Estimates, from a fitted model

Br11 Pb1 Sm3 -> ML-estimated ionization potential: 7.3 electron volts